We used a machine-learned model to estimate what the named method would give for every value below; these are not calculations or measurements. Some random noise has been added.

We consider monolayer MoS2 with substitutional Br on the S site sitting right next to H on the S sublattice, for which the surrogate HSE06 pair stabilization energy (energy saved by combining two neutral defects into a neutral complex) is about 1.47 eV.
With the surrogate HSE06 functional, the defect binding energy (pair and separate parts all uncharged, positive means bound) for the vanadium interstitial paired with O substituting for P at nearest-neighbour distance in InP (F-43m) works out to 1.02 eV.
Our surrogate HSE06 estimate of the defect-pair binding energy (all species neutral, positive for attraction) for the nearest-neighbour configuration of Cu at an interstitial site and an extra N atom between lattice sites in bixbyite In2O3 is 1.83 eV.
The association energy (energy released on pairing, with all species neutral) that surrogate HSE06 assigns to substitutional Si on the In site adjacent to an interstitial Co atom in zinc-blende InP is about 0.3 eV.
Property: complex binding energy (sum of the two neutral formation energies minus that of the neutral pair); system: a defect pair in ZnO (P63mc) with a single Be atom replacing Zn next to the Cr_i defect; surrogate HSE06 value: about 1.1 eV.
Based on surrogate HSE06, the binding energy (neutral pair relative to its separate neutral parts, positive if bound) for Li at an interstitial site paired with a single Ge atom replacing W at nearest-neighbour distance in bulk 2H-WS2 is estimated at 0.8 eV.
Next is a pair of adjacent defects in zinc-blende AlAs comprising one N atom in an interstitial position and a single H atom replacing As, where surrogate HSE06 puts the binding energy (cost of moving the two defects far apart, all species neutral) at 3.5 eV.
Within surrogate HSE06, the pair binding energy for a single vanadium atom replacing Ga immediately neighbouring the Zn vacancy in crystalline InGaZnO4, with Ga and Zn ordered in rows (remark: all defects neutral) comes to 3.91 eV.
Result for Cr occupying one Sn site paired with Br substituting for O at nearest-neighbour distance in SnO2, surrogate HSE06 level, pairing energy (isolated neutral defects minus neutral pair, positive if bound): 2.9 eV.
The surrogate HSE06 functional places the binding energy (neutral pair relative to its separate neutral parts, positive if bound) for the nearest-neighbour configuration of Zr at an interstitial site and Cu at an interstitial site in CaF2 at about 0.1 eV.
Surrogate HSE06 predicts the neutral-pair binding energy (positive when the pair is more stable than its separate neutral parts) for a single Pd atom replacing Sc and a vacancy left by a missing O atom side by side in Sc2O3 (Ia-3) to be 1.3 eV.
The binding energy (separated minus paired, all defects neutral) obtained with surrogate HSE06 for one Mn atom in place of a host Hf atom next to the V_Si defect in HfSiO4 is 2.78 eV.
